Calculated results with some random noise added

A nearest-neighbor pair of N in place of one O atom and substitutional Ca on the Zr sublattice in monoclinic ZrO2 [P21/c] was studied in approximate HSE06 (remark: the host may rearrange around Ca_Zr–N_O(0); Ca_Zr–N_O(-1) has rearranged away from the named sites; the host may rearrange around Ca_Zr–N_O(-1)), where its transition level above valence band (0/-1) equals 2.87 eV.